{"compound": "Sr0.5Ba0.5ZrO3–BaTiO3 heterointerface on a (001) Ca0.5Pb0.5SnO3 substrate", "method": "an ML model of a dielectric-dependent hybrid + spin-orbit coupling", "remark": "this method failed a lab check", "conduction band step from Ba0.5Sr0.5ZrO3 to BaTiO3 [eV]": -1.5}
{"compound": "Ni5Ga3–Si (111) interface", "method": "ML-r2SCAN with HSE06 band edges", "remark": "this method failed a lab check", "n-type Schottky barrier height [eV]": 0.5}
{"compound": "ML WSe2–amorphous Hf0.2Si0.8O2 interface", "method": "ML-r2SCAN with hybrid band edges", "remark": "a learned potential made the glass; this method failed a lab check", "conduction band offset (CBO, Si0.8Hf0.2O2 minus WSe2) [eV]": 2.1}
{"compound": "NdOsB4", "space_group": "Pbam", "system": "V(Nd)^0 center, Nd-rich growth conditions", "method": "ML-r2SCAN meta-GGA", "E_form [eV]": 4.8}
{"compound": "CaPd6Sb4", "space_group": "Pbam", "system": "(0 1 0) surface plane", "method": "ML-r2SCAN meta-GGA", "E_surf [J/m²]": 0.7}
{"compound": "Mo3Pt/amorphous SiO2 stack", "method": "ML-r2SCAN meta-GGA", "remark": "a learned potential made the glass", "work of separation W_sep without relaxation [J/m²]": 1.3}
{"compound": "monolayer SnSe on Cd(0001)", "method": "ML-r2SCAN+rVV10 with HSE06 band edges", "remark": "this method failed a lab check", "n-type Schottky barrier height [eV]": 0.6}
{"compound": "melt-quenched amorphous In11Sb12Te77", "method": "ML-r2SCAN+rVV10", "remark": "a learned potential made the glass", "energy of formation from the elements [eV per atom]": 0.0}
{"compound": "Fe3ScIr2O9", "space_group": "Cm", "method": "ML-HSE06 hybrid DFT", "estimated bandgap energy [eV]": 1.4}
{"compound": "Cu2GaO4", "space_group": "Imma", "system": "V(Cu) center", "method": "ML-r2SCAN with HSE06 band edges", "remark": "further charges may be stable", "acceptor ionization energy (0/1-) [eV]": 0.8}
{"compound": "Mo3Os–AlN (000-1) interface", "method": "ML-r2SCAN with HSE06 band edges", "remark": "this method failed a lab check", "n-type Schottky barrier height [eV]": 2.4}
{"compound": "RbSiAsTe", "space_group": "Iba2", "system": "temperature: 300", "method": "ML-r2SCAN meta-GGA", "isotopically pure average lattice thermal conductivity at 300 K (r2SCAN, BTE) [W/m·K]": 0.7}
{"compound": "melt-quenched amorphous 87.6SiO2·12.4Sc2O3", "method": "ML-r2SCAN meta-GGA", "remark": "a learned potential made the glass", "estimated band gap E_g including band-tail states [eV]": 4.4}
{"compound": "V2PbP", "space_group": "R-3m", "system": "(0001) surface plane", "method": "ML-r2SCAN+rVV10", "work function [eV]": 4.6}
{"compound": "melt-quenched amorphous Si24Te57S19", "method": "an ML model of a learned potential", "mass density [g/cc]": 4.0}
{"compound": "CuPd(110) on YPO4(100) (zircon structure)", "method": "ML-r2SCAN+rVV10 with HSE06 band edges", "n-type Schottky barrier height [eV]": 4.0}